Y5Ge3 on N-terminated diamond(001) | ML-r2SCAN meta-GGA | areal energy density of the interface: 1.50 J/m^2
RhO2 on GaP(001) | ML-r2SCAN meta-GGA | areal energy density of the interface: -2.70 J/m^2
scandium monosilicide contact on β-Ga2O3(001) | ML-r2SCAN meta-GGA | areal energy density of the interface: -3.24 J/m^2
IrSn2 contact on gallium phosphide (001) | ML-r2SCAN meta-GGA | areal energy density of the interface: 1.03 J/m^2
Nb6C5 on Si(001) | ML-r2SCAN meta-GGA | areal energy density of the interface: 1.31 J/m^2
Rh on AlGaN2(10-10) | ML-r2SCAN meta-GGA | areal energy density of the interface: 2.17 J/m^2
BeAu contact on β-Ga2O3(100) | ML-r2SCAN meta-GGA | areal energy density of the interface: -2.43 J/m^2
YCu5 on Cd2SeTe(001) | ML-r2SCAN meta-GGA | areal energy density of the interface: -0.24 J/m^2
Au3Zn contact on AlGaN2(10-10) | ML-r2SCAN meta-GGA | areal energy density of the interface: 1.35 J/m^2
ZrNi2Ga contact on diamond(001) | ML-r2SCAN meta-GGA | areal energy density of the interface: 3.69 J/m^2
yttrium monosilicide contact on zinc selenide (001) | ML-r2SCAN meta-GGA | areal energy density of the interface: -1.09 J/m^2
ZrRuSi contact on 3C-SiC(110) | ML-r2SCAN meta-GGA | areal energy density of the interface: 2.28 J/m^2